Surrogate-model predictions

a film of Na(110) on MoN(10−10) (δ-MoN type) was studied in surrogate r2SCAN+rVV10 (remark: this method has passed no lab check, and failed one on pairs that react), where its work of separation W_sep equals 1.36 J m-2.